ML estimates for known or invented materials (not simulated directly)

ML-DFT-r2SCAN run on orthorhombic Na3U3Cu8Ni3S15 (Cmcm) finished: E_f = -0.95 eV/atom
ML-r2SCAN+rVV10 run on orthorhombic CoGaSn2Sb3 (Pmn21) finished: E_f = -0.02 eV/atom
ML-LAK run on K4ZnP2 (R-3m) finished: E_f = -0.46 eV/atom
ML-DFT-r2SCAN run on tetragonal Al3Cu2Sn4Pt15 (P4/mmm) finished: E_f = -0.59 eV/atom
ML-DFT-r2SCAN run on cubic Ba2LaSbO6 (Fm-3m) finished: E_f = -2.85 eV/atom
ML-DFT-r2SCAN run on BaMgGa2Al (I-4m2) finished: E_f = -0.42 eV/atom
ML-DFT-r2SCAN run on orthorhombic Nb8Fe3Mo3 (Imm2) finished: E_f = 0.01 eV/atom
ML-DFT-r2SCAN run on monoclinic La8Ga2Bi (C2/m) finished: E_f = -0.46 eV/atom
ML-DFT-r2SCAN run on orthorhombic LaRuSiMo (P212121) finished: E_f = -0.51 eV/atom
ML-DFT-r2SCAN run on tetragonal Ru8Co3Ni (P4/mmm) finished: E_f = 0.15 eV/atom
ML-DFT-r2SCAN run on monoclinic ZrP4S8 (C2) finished: E_f = -0.52 eV/atom
ML-r2SCAN+rVV10 run on triclinic C8H11N5O4 (P-1) finished: E_f = -0.32 eV/atom